Learned estimates of DFT results for possibly hypothetical materials (not simulated directly)

We ran ML-HSE06 on the point defect Sᵢ in Cu₄Na₂S₁₁Sn₄Zn₂ [No. 14] (remark: further charges may be stable) and found that its (+1/0) level relative to the valence band maximum is 0.26 eV.

When amorphous Zr48Si42Sc10 oxide is calculated with ML-r²SCAN+rVV10 (remark: a learned potential made the glass), the material density is 3.95 g/cm³.

When the intermetallic Cs₂PtGa₂Sn₆(0001) surface [No. 162] is calculated with ML-r²SCAN+rVV10, the surface energy per unit area is 0.37 J/m2.

We ran ML-RPBE on the (130) surface of Th6PdC4 [Cmcm] and found that its RPBE Ead(OH) is -2.09 eV.